Rough figures, taken from calculations and perturbed at random

We ran approximate HSE06 on substitutional Mg on the Ti site and one Al atom in place of a host Ti atom side by side in antiferrodistortive SrTiO3 (remark: sensitive to the host's soft mode; the perfect host can distort, which the reference lacks; the host may rearrange around Al_Ti–Mg_Ti(0); the host may rearrange around Mg_Ti(0)) and found that its charge-conserving binding energy for Al_Ti(0) + Mg_Ti(0) → Al_Ti–Mg_Ti(0) is 0.28 eV.
When a complex of a single Be atom replacing Ga and the Ga-on-As substitution at nearest-neighbour separation in cubic GaAs is calculated with approximate HSE06, the binding energy (Fermi level at mid-gap) is 0.03 eV.